Estimates for ideal, clean interfaces

{"formula": "GeO₂(101̄1) (P3₁21)/CsHgF₃(100) (Pm3̄m) junction", "xc": "ML-predicted r2SCAN+rVV10", "work per unit area to separate the interface into two free surfaces [J m⁻²]": 1.44}